Learned estimates of DFT results for known or invented materials (not first-principles results).

According to an ML model of a learned potential, amorphous Sb39La36Sr25 oxide has a volumetric mass density of 5.1 g cm⁻³. At the ML model of a learned potential level, Y$_{2}$O$_{3}$/La$_{2}$O$_{3}$-doped SiO$_{2}$ glass (16.8 mol% Y$_{2}$O$_{3}$ and 3 mol% La$_{2}$O$_{3}$) shows a volumetric mass density of 3.3 g cm⁻³. At the ML model of a learned potential level, S$_{89}$As$_{7}$Si$_{4}$ glass shows a volumetric mass density of 2.1 g cm⁻³. According to an ML model of a learned potential, amorphous As78Ti14Ta8 oxide has a volumetric mass density of 4.0 g cm⁻³. At the ML model of a learned potential level, amorphous As45Al25Y19Ti11 oxynitride with 36% N shows a volumetric mass density of 4.3 g cm⁻³. According to an ML model of a learned potential, Al$_{2}$O$_{3}$-doped SiO$_{2}$ glass (8.7 mol% Al$_{2}$O$_{3}$) has a volumetric mass density of 2.2 g cm⁻³. At the ML model of a learned potential level, amorphous Ti48Si37Al15 oxide shows a volumetric mass density of 3.1 g cm⁻³. According to an ML model of a learned potential, amorphous La55Si24Al21 oxide has a volumetric mass density of 4.9 g cm⁻³. According to an ML model of a learned potential, Sr$_{0.51}$Si$_{0.49}$O$_{1.34}$N$_{0.1}$ glass has a volumetric mass density of 3.6 g cm⁻³. According to an ML model of a learned potential, GeO$_{2}$-Al$_{2}$O$_{3}$ glass (29 mol% Al$_{2}$O$_{3}$, balance GeO$_{2}$) has a volumetric mass density of 3.3 g cm⁻³. At the ML model of a learned potential level, SiO$_{2}$-Al$_{2}$O$_{3}$-Y$_{2}$O$_{3}$-TiO$_{2}$ glass (21.6 mol% Al$_{2}$O$_{3}$, 13.5 mol% Y$_{2}$O$_{3}$ and 12.2 mol% TiO$_{2}$, balance SiO$_{2}$) shows a volumetric mass density of 3.1 g cm⁻³. At the ML model of a learned potential level, amorphous Si60Al24Y16 oxide shows a volumetric mass density of 2.8 g cm⁻³. According to an ML model of a learned potential, Te$_{86}$Ge$_{11}$Sb$_{3}$ glass has a volumetric mass density of 5.6 g cm⁻³. At the ML model of a learned potential level, SiO$_{2}$-Ta$_{2}$O$_{5}$-La$_{2}$O$_{3}$ glass (20.8 mol% Ta$_{2}$O$_{5}$ and 5 mol% La$_{2}$O$_{3}$, balance SiO$_{2}$) shows a volumetric mass density of 4.2 g cm⁻³. According to an ML model of a learned potential, Se$_{52}$Sb$_{23}$Ga$_{16}$Ge$_{9}$ glass has a volumetric mass density of 5.1 g cm⁻³. According to an ML model of a learned potential, amorphous Si44Sc29Ti27 oxide has a volumetric mass density of 3.1 g cm⁻³. According to an ML model of a learned potential, amorphous La67Si23Al10 oxynitride with 20% N has a volumetric mass density of 5.4 g cm⁻³. At the ML model of a learned potential level, Se$_{51}$Ga$_{32}$Te$_{17}$ glass shows a volumetric mass density of 4.7 g cm⁻³. According to an ML model of a learned potential, Si$_{0.66}$Y$_{0.2}$Al$_{0.14}$O$_{0.95}$N$_{0.58}$ glass has a volumetric mass density of 3.3 g cm⁻³. According to an ML model of a learned potential, amorphous As36Si64 has a volumetric mass density of 3.8 g cm⁻³. According to an ML model of a learned potential, Y$_{2}$O$_{3}$-doped SiO$_{2}$ glass (7.5 mol% Y$_{2}$O$_{3}$) has a volumetric mass density of 2.5 g cm⁻³. At the ML model of a learned potential level, Se$_{68}$Ga$_{32}$ glass shows a volumetric mass density of 4.5 g cm⁻³. According to an ML model of a learned potential, Te$_{48}$Si$_{19}$Se$_{18}$Ga$_{15}$ glass has a volumetric mass density of 4.4 g cm⁻³. According to an ML model of a learned potential, SiO$_{2}$-Y$_{2}$O$_{3}$-Sc$_{2}$O$_{3}$-TiO$_{2}$ glass (19.1 mol% Y$_{2}$O$_{3}$, 13.2 mol% TiO$_{2}$ and 12.5 mol% Sc$_{2}$O$_{3}$, balance SiO$_{2}$) has a volumetric mass density of 3.6 g cm⁻³. According to an ML model of a learned potential, S$_{59}$Sb$_{23}$Ge$_{18}$ glass has a volumetric mass density of 3.5 g cm⁻³. According to an ML model of a learned potential, La$_{2}$O$_{3}$-SiO$_{2}$ glass (47.3 mol% SiO$_{2}$, balance La$_{2}$O$_{3}$) has a volumetric mass density of 5.3 g cm⁻³. At the ML model of a learned potential level, MgO-Al$_{2}$O$_{3}$-Sc$_{2}$O$_{3}$ glass (30 mol% Al$_{2}$O$_{3}$ and 3.3 mol% Sc$_{2}$O$_{3}$, balance MgO) shows a volumetric mass density of 3.0 g cm⁻³. At the ML model of a learned potential level, Si$_{0.74}$Mg$_{0.17}$La$_{0.09}$O$_{0.99}$N$_{0.53}$ glass shows a volumetric mass density of 3.1 g cm⁻³. At the ML model of a learned potential level, amorphous As42Si9Se34Te15 shows a volumetric mass density of 4.3 g cm⁻³. At the ML model of a learned potential level, Si$_{68}$Ga$_{20}$As$_{12}$ glass shows a volumetric mass density of 4.0 g cm⁻³. At the ML model of a learned potential level, Te$_{34}$As$_{33}$S$_{26}$Sb$_{7}$ glass shows a volumetric mass density of 4.6 g cm⁻³. According to an ML model of a learned potential, SrO-Al$_{2}$O$_{3}$-SiO$_{2}$ glass (25 mol% SiO$_{2}$ and 13.6 mol% Al$_{2}$O$_{3}$, balance SrO) has a volumetric mass density of 3.7 g cm⁻³.